| Crystal | Symmetry | Theory | CBM effective mass [m₀] |
|---|---|---|---|
| monoclinic ThPSe4Br | C2/m, #12 | ML-DFT (r2SCAN) | 1.05 |
| Na2ZnBe2O4 | Cm | ML-DFT (r2SCAN) | 0.47 |
| LaRuF6 | Fm-3m | ML-DFT (r2SCAN) | 10.6 |
| rhombohedral Cs2MoW2O10 | R3, #146 | ML-DFT (r2SCAN) | 5.6 |
| NaTlNiCl6 | P-31c | ML-r²SCAN+U+rVV10 | 1.88 |
| orthorhombic BaTi2O5 (barium dititanate) | Pnma, #62 | ML-DFT (r2SCAN) | 2.33 |
| triclinic NaPuO2(PO4) | P-1, #2 | ML-DFT (r2SCAN) | 12.6 |
| triclinic Cr2InGeOs2O14 | P-1, #2 | ML-r²SCAN+U | 3.7 |
| C9H7ClO2 | P21/c | ML-r²SCAN+rVV10 | 6.1 |
| tetragonal Zn2CoO4 | P4_122, #91 | ML-r²SCAN+U | 9.1 |
| monoclinic Na2TiNb2S2O6 | P2_1, #4 | ML-DFT (r2SCAN) | 1.59 |
| CrIn3Fe2Sb6O18 | Pm | ML-r²SCAN+U | 1.10 |
| monoclinic K2Rb2PoSe | Pc, #7 | ML-r²SCAN+rVV10 | 0.262 |
| orthorhombic Cs4LiBi2B3O10 | Cmcm, #63 | ML-DFT (r2SCAN) | 1.21 |
| hexagonal K3Ta3Si8N6O16 | P-62m, #189 | ML-DFT (r2SCAN) | 1.15 |
| monoclinic MnRhZrO5 | Cc, #9 | ML-r²SCAN+U | 2.66 |
| RuTa(PO4)3 | P1 | ML-DFT (r2SCAN) | 10.5 |
| triclinic C34H30N2ZnO12 | P-1, #2 | ML-r²SCAN+rVV10 | 8.6 |
| monoclinic Li2ThSe3 | C2/m, #12 | ML-DFT (r2SCAN) | 0.71 |
| orthorhombic Ba2AuF6 | Cmce, #64 | ML-DFT (r2SCAN) | 13.1 |
| triclinic Rb2Tl2In4S9 | P-1, #2 | ML-DFT (r2SCAN) | 0.90 |
| monoclinic CuGa2RhS5 | Pm, #6 | ML-r²SCAN+rVV10 | 0.71 |
| tetragonal RbTaBr6 | I-4, #82 | ML-r²SCAN+rVV10 | 2.37 |
| rhombohedral LiSnCl3 (lithium tin trichloride) | R3c, #161 | ML-r²SCAN+rVV10 | 1.11 |